These calculated values have been blurred a little, so none is exact

compound; space group; case; method; complex binding energy with E_F at the conduction band's bottom [eV]
monoclinic HfO2; P21/c; Ta_Hf-Zr_Hf complex; approximate HSE06; -0.05